Machine-learning estimates for real and hypothetical materials:

Fm-3m HoAs(100)/R32 Ga7Te10(01-12) stack by ML-r²SCAN+rVV10 with HSE06 band edges (remark: this method failed a lab check; 4f levels left out) => n-type Schottky barrier 0.88 eV
P4_2/nmc Nb4O5(100)/Pnma LaYO3(100) stack by ML-r²SCAN+rVV10 with HSE06 band edges (remark: this method failed a lab check) => n-type Schottky barrier 2.53 eV
R-3m HgIn(10-14)/Fd-3m Ge(111) stack, fit 3 by ML-r²SCAN+rVV10 with HSE06 band edges (remark: this method failed a lab check) => n-type Schottky barrier 0.67 eV
Pm-3m YMg(100)/P4/nmm PbClF(001) stack, fit 2 by ML-r²SCAN+rVV10 with HSE06 band edges (remark: this method failed a lab check) => n-type Schottky barrier 0.72 eV
Pm-3m Ni3Si(100)/F-43m AlAs(110) stack by ML-r²SCAN+rVV10 with HSE06 band edges (remark: this method failed a lab check) => n-type Schottky barrier 0.79 eV
Fm-3m Rh(110)/I4/mmm Ba2HfS4(001) stack by ML-r²SCAN+rVV10 with HSE06 band edges (remark: this method failed a lab check) => n-type Schottky barrier -0.48 eV
P6_3/mmc Mg(10-11)/I-42d CuBS2(101) stack by ML-r²SCAN+rVV10 with HSE06 band edges (remark: this method failed a lab check) => n-type Schottky barrier 1.33 eV
Pm-3m PrHg(110)/P-3m1 MgI2(01-11) stack, fit 4 by ML-r²SCAN+rVV10 with HSE06 band edges (remark: this method failed a lab check; 4f levels left out) => n-type Schottky barrier 1.02 eV
Imm2 Cu2SnTe3(010)/I-42d CaGeN2(110) stack by ML-r²SCAN+rVV10 with HSE06 band edges (remark: this method failed a lab check) => n-type Schottky barrier 2.40 eV
P6_3/mmc CuS(0001)/P4_12_12 SiO2(101) stack by ML-r²SCAN+rVV10 with HSE06 band edges (remark: this method failed a lab check) => n-type Schottky barrier 3.39 eV
Fm-3m PaN(100)/Fd-3m Hf(100) stack, fit 4 by ML-r²SCAN+rVV10 with HSE06 band edges (remark: this method failed a lab check) => n-type Schottky barrier 0.79 eV
Pnma TiSi(001)/F-43m InSb(110) stack by ML-r²SCAN+rVV10 with HSE06 band edges (remark: this method failed a lab check) => n-type Schottky barrier -0.25 eV
P6_3/mmc Tc(0001)/I4_1/amd TbPO4(110) stack by ML-r²SCAN+rVV10 with HSE06 band edges (remark: this method failed a lab check; 4f levels left out) => n-type Schottky barrier 3.11 eV
Pnma IrSi(011)/Fm-3m RbBr(100) stack by ML-r²SCAN+rVV10 with HSE06 band edges (remark: this method failed a lab check) => n-type Schottky barrier 2.54 eV
Fd-3m HfW2(100)/P6_3/mmc CaIn2P2(10-12) stack, fit 4 by ML-r²SCAN+rVV10 with HSE06 band edges (remark: this method failed a lab check) => n-type Schottky barrier 0.88 eV
P6_3/mmc Sr(10-10)/P6_3/mmc AgFeO2(0001) stack by ML-r²SCAN+rVV10 with HSE06 band edges (remark: this method failed a lab check) => n-type Schottky barrier 0.64 eV
Im-3m V(110) on I-42m Cu2ZnSiTe4(110), fit 3 by ML-r²SCAN+rVV10 with HSE06 band edges (remark: this method failed a lab check) => n-type Schottky barrier 0.48 eV
P-3m1 Ta2C(0001) on P63/mmc Na3Sb(0001) by ML-r²SCAN+rVV10 with HSE06 band edges (remark: this method failed a lab check) => n-type Schottky barrier -0.42 eV
Fd-3m LaRu2(100) on I4/m Ba2CaWO6(001) by ML-r²SCAN+rVV10 with HSE06 band edges (remark: this method failed a lab check) => n-type Schottky barrier 0.42 eV
Im-3m Na(100)/F-43m InP(110) stack by ML-r²SCAN+rVV10 with HSE06 band edges (remark: this method failed a lab check) => n-type Schottky barrier 0.19 eV
Im-3m W(110) on R-3m BaTiF6(01-12) by ML-r²SCAN+rVV10 with HSE06 band edges (remark: this method failed a lab check) => n-type Schottky barrier 0.64 eV
Fm-3m Ni(100) on Pnma SrCaGe(001) by ML-r²SCAN+rVV10 with HSE06 band edges (remark: this method failed a lab check) => n-type Schottky barrier 0.55 eV
Pm-3m ScAl3(111)/R-3m RbTmO2(0001) stack by ML-r²SCAN+rVV10 with HSE06 band edges (remark: this method failed a lab check; 4f levels left out) => n-type Schottky barrier 4.41 eV
Pm-3m ScAl3(111) on P63/m Ba4Ta2O9(0001) by ML-r²SCAN+rVV10 with HSE06 band edges (remark: this method failed a lab check) => n-type Schottky barrier 4.47 eV